Surrogate-model predictions

According to ML-predicted r2SCAN+rVV10, Pm-3n Nb3Te(100) on Pm-3m VTc(111) has a work of separation of 4.84 J/m².

At the ML-predicted r2SCAN+rVV10 level, Pm-3m NbRh3(100) on P-6m2 WN(0001) shows a work of separation of 5.97 J/m².

At the ML-predicted r2SCAN+rVV10 level, Fm-3m Pd(111) on P63/mmc AuSn(10-11) shows a work of separation of 3.01 J/m².

According to ML-predicted r2SCAN+rVV10, a film of Au(111) on BiSe2(100) (remark: this method failed a lab check: work of separation) has a work of separation of 0.79 J/m².

At the ML-predicted r2SCAN+rVV10 level, a film of HfW2(110) on CsO(010) (remark: this method failed a lab check: work of separation) shows a work of separation of 2.15 J/m².

At the ML-predicted r2SCAN+rVV10 level, a film of ZrPtGe(100) on KMgF3(100) (remark: this method failed a lab check: work of separation) shows a work of separation of 1.24 J/m².

At the ML-predicted r2SCAN+rVV10 level, a film of NbSe2(0001) on MgV2O6(001) (remark: this method failed a lab check: work of separation) shows a work of separation of 0.28 J/m².

According to ML-predicted r2SCAN+rVV10, Pca21 ZrO2(210) on Pnma SrCO3(001) has a work of separation of 1.41 J/m².

According to ML-predicted r2SCAN+rVV10, P-6m2 WC(10-11) on P-43m Cu3TaSe4(110) (remark: this method failed a lab check: work of separation) has a work of separation of 1.73 J/m².

According to ML-predicted r2SCAN+rVV10, P63/mmc Co(10-11) on Cmc21 Ge2ON2(100) (remark: this method failed a lab check: work of separation) has a work of separation of 2.49 J/m².

According to ML-predicted r2SCAN+rVV10, Fm-3m ZrB12(110) on Pm-3m RuAl(110) has a work of separation of 4.68 J/m².

At the ML-predicted r2SCAN+rVV10 level, a film of Ti3AlC(111) on V(110) shows a work of separation of 5.31 J/m².